ML-r2SCAN predicts that a dilute Pd solute in Mo [Im-3m] has a heat of solution from its element of 0.95 eV.